Ti5Fe3Ag6 (space group Cmme) by ML-r2SCAN -> second-order elastic constant C44 45.7 GPa
YGeIn (space group I-4m2) by ML-r2SCAN -> second-order elastic constant C44 24.2 GPa